Values estimated by a neural network for real and hypothetical materials (not first-principles results):

- cubic Rb2PtCl6 (111) on orthorhombic CaSnO3 (010): ML-r²SCAN+rVV10 with HSE06 band edges valence band lineup (Rb2PtCl6 measured from CaSnO3) -0.72 eV
- CSb3 in P321: ML-DFT (r2SCAN) ħω_p (r²SCAN) 3.78 eV
- RbLiAc2O4 in P63/mmc: ML-DFT (r2SCAN) shear modulus of elasticity 28.8 GPa
- Li3O8SbZn4 in P-4, (110) surface plane: ML-DFT (r2SCAN) surface energy σ 1.03 J/m2
- CoCuTi2 in P4/mmm: ML-DFT (r2SCAN) estimated electronic band gap 0.00 eV
- silicon magnesium boron oxide glass (Mg/(Si+Mg+B) = 0.32, B/(Si+Mg+B) = 0.29): ML-r²SCAN+rVV10 (remark: a learned potential made the glass) formation energy -2.85 eV per atom
- NScSi3Ti3 in P4/nmm: ML-DFT (r2SCAN) bulk modulus K 148 GPa
- As2Be3Ga2Li3P3 in P-6c2, interchange of one Li atom and one Be atom, charge: 0: ML-DFT (r2SCAN) defect formation energy E_form of a closely spaced antisite pair 0.50 eV